Surrogate-model predictions

With ML-estimated HSE06, we obtain for P occupying one Hf site paired with the N_i defect at nearest-neighbour distance in monoclinic HfO2 in P21/c a binding energy (positive if they attract) (Fermi level at the conduction band's bottom) of -0.49 eV.